{"compound": "ScTe(10-10) on body-centered cubic W(100)", "method": "ML-r2SCAN+rVV10", "remark": "this method failed a lab check", "work of interfacial separation [J m⁻²]": 2.1}
{"compound": "Cc Ga2Se3(010) on P-3m1 HfS2(0001)", "method": "ML-r2SCAN+rVV10", "remark": "this method failed a lab check", "work of interfacial separation [J m⁻²]": 0.2}
{"compound": "FeGa3(001) on KErTe2(10-11)", "method": "ML-r2SCAN+rVV10", "remark": "this method failed a lab check", "work of interfacial separation [J m⁻²]": 0.9}
{"compound": "NiSb2(010) on Cu3Al(021)", "method": "ML-r2SCAN+rVV10", "remark": "this method failed a lab check", "work of interfacial separation [J m⁻²]": 1.7}